Approximate values: calculated results with some random noise added.

The entry for migration of the Al$_{Ti}$–V$_{Ti}$ pair in rutile titanium dioxide (net charge -5) (remark: The guest and the vacancy have formal charges of one sign, so they may repel, and be kept together only by the definition) records the approximate HSE06 E$_{m}$ (3D) as 1.68 eV.
According to approximate HSE06, the (+2/+1) double donor level below the conduction band for the O$_{i}$ defect in monoclinic hafnium oxide (P2$_{1}$/c, #14) equals 4.40 eV.
In approximate HSE06 with spin–orbit coupling, the ΔE$_{c}$ (In$_{0.1875}$Al$_{0.8125}$As relative to Al$_{0.125}$Ga$_{0.875}$As$_{0.1875}$Sb$_{0.8125}$) associated with Al0.125Ga0.875As0.1875Sb0.8125/In0.1875Al0.8125As on InP(001) is about 0.30 eV.
For interstitial Na at the Ge/Si(110) interface (1.59 x 10^14 cm^-2), approximate HSE06 gives the ΔE (interstitial in Si bulk minus main interface site) as 0.33 eV.
Note on In$_{0.5625}$Al$_{0.4375}$P$_{0.625}$Sb$_{0.375}$/InP, (001) orientation, at the in-plane lattice constant of InP: ΔE$_{v}$ (In$_{0.5625}$Al$_{0.4375}$P$_{0.625}$Sb$_{0.375}$ relative to InP) with approximate HSE06 with spin–orbit coupling is 0.59 eV.
For Y$_{Hf}$–F$_{O}$ in monoclinic HZO (Pc, #7, ordered alloy), the association energy (positive if bound) for neutral pair from neutral constituents at the approximate HSE06 level of theory is 5.02 eV.
For Se in Ti at 900 K, the approximate r2SCAN grain boundary segregation energy for the lowest-energy site is -1.1 eV.
Estimated association energy (positive if bound) for neutral pair from neutral constituents for V$_{As}$–S$_{As}$ in CuAu-type InGaAs$_{2}$ (ordered alloy) (approximate HSE06): 0.02 eV.
For the migration energy (E$_{m}$) parallel to [0 1 0] of Ge$_{i}$ diffusion in ordered crystalline IGZO (net charge +4) (remark: In r2SCAN a form with the displaced host atom further from the guest, or the host further rearranged, lies up to 0.9 eV below the lowest compact form), approximate HSE06 yields 1.2 eV.
Density functional theory with approximate r2SCAN puts the impurity segregation energy (interface minus bulk In$_{0.5}$Al$_{0.5}$As) for the Se-on-As substitutional defect at the interface of In$_{0.5}$Al$_{0.5}$As on (001)-oriented In$_{0.5}$Ga$_{0.5}$As (1.44 x 10^14 cm^-2) at about -0.10 eV.
In the approximate r2SCAN+rVV10 description of two-layer MoS$_{2}$ (3R polytype) (remark: this method failed a lab check: work of separation), the work of adhesion is about 0.47 J m-2.
For Al$_{Si}$–Al$_{Si}$ in sinoite (disilicon dinitride oxide), the (0/−1) acceptor level above the valence band at the approximate PBE0 level of theory is about 1.2 eV.
Density functional theory with approximate r2SCAN puts the 3D migration energy E$_{m}$ (upper bound) for Li$_{i}$ diffusion in α-quartz silica (singly positive) at 1.09 eV.
The approximate HSE06 association energy (positive if bound) for E$_{F}$ at the CBM for V$_{O}$–W$_{Hf}$ in monoclinic hafnium oxide (remark: some electrons of W_Hf–v_O(-3) may be the host's own; some electrons of W_Hf(-3) may be the host's own) is 1.66 eV.
Within approximate HSE06, the metastable (0/−1) acceptor level above the valence band for Zr on Hf's site next to interstitial H in HfO2 (Pca21) comes to about 3.09 eV.
Approximate r2SCAN+rVV10 with HSE06 band edges ΔE$_{c}$ (PtTeS relative to PtSeTe) for PtTeS on PtSeTe (remark: unreliable, as it has next to no gap): about -0.68 eV.
For a system consisting of the fluorine interstitial at the interface between In$_{0.5}$Al$_{0.5}$As and the InP(001) substrate (1.43 x 10^14 cm^-2), the approximate r2SCAN impurity segregation energy (interface minus bulk InP) is about -0.66 eV.
The approximate r2SCAN prediction for the impurity segregation energy (interface minus bulk GaN) of the hydrogen interstitial at the interface between Al$_{0.25}$Ga$_{0.75}$N and the GaN(0001) substrate (2.85 x 10^14 cm^-2) is about -0.05 eV.
